CsAu(100) (Pm3̄m) grown on PbI₂(0001) (P6₃mc)
functional: ML-r2SCAN+rVV10
remark: this method failed a lab check
W_sep: 0.31 J/m²

Co₂MnSn(100) (Fm3̄m) grown on TiO₂(112) (I4₁/amd)
functional: ML-r2SCAN+rVV10
remark: this method failed a lab check
W_sep: 1.99 J/m²

LuPd(100) (Pm3̄m) grown on MoTe₂(0001) (P6₃/mmc)
functional: ML-r2SCAN+rVV10
remark: this method failed a lab check
W_sep: 1.34 J/m²

ZnCl₂(010) (Pna2₁) grown on SmSF(001) (P4/nmm)
functional: ML-r2SCAN+rVV10
remark: this method failed a lab check
W_sep: 0.81 J/m²

P63/mmc MoS2(0001) on F-43m InP(100)
functional: ML-r2SCAN+rVV10
remark: this method failed a lab check
W_sep: 0.35 J/m²

Ru₅Si₃(010) (Pbam) grown on SrO(100) (Fm3̄m)
functional: ML-r2SCAN+rVV10
remark: this method failed a lab check
W_sep: 1.27 J/m²

In(101) (I4/mmm) grown on 6H SiC(0001)B
functional: ML-r2SCAN+rVV10
remark: this method failed a lab check
W_sep: 2.53 J/m²

Sm₂O₂S(011̄1) (P3̄m1) grown on Ba₂ZnO₃(001) (C2/c), coincidence cell 2
functional: ML-r2SCAN+rVV10
remark: this method failed a lab check
W_sep: 0.96 J/m²

NiSb₂(101) (Pnnm) grown on Nb₂B₃(010) (Cmcm)
functional: ML-r2SCAN+rVV10
remark: this method failed a lab check
W_sep: 3.00 J/m²

CaTe(100) (Fm3̄m) grown on InP(111)A (F4̄3m), coincidence cell 3
functional: ML-r2SCAN+rVV10
remark: this method failed a lab check
W_sep: 0.71 J/m²

YB₄(100) (P4/mbm) grown on Bi₂Te₂Se(0001) (R3̄m)
functional: ML-r2SCAN+rVV10
remark: this method failed a lab check
W_sep: 1.35 J/m²

LaAlO₃(011̄2) (R3̄c) grown on ZnCl₂(010) (Pna2₁)
functional: ML-r2SCAN+rVV10
remark: this method failed a lab check
W_sep: 1.39 J/m²

W₂C(101) (Pbcn) grown on NaCl(100) (Fm3̄m)
functional: ML-r2SCAN+rVV10
remark: this method failed a lab check
W_sep: 0.75 J/m²

Sb₂Se₃(100) (Pnma) grown on SrO₂(001) (I4/mmm), coincidence cell 2
functional: ML-r2SCAN+rVV10
remark: this method failed a lab check
W_sep: 0.28 J/m²

NaBr(100) (Fm3̄m) grown on HfS₂(0001) (P3̄m1)
functional: ML-r2SCAN+rVV10
remark: this method failed a lab check
W_sep: 0.21 J/m²

P63/mmc Zn(0001) on Pnma IrGe(011)
functional: ML-r2SCAN+rVV10
remark: this method failed a lab check
W_sep: 1.84 J/m²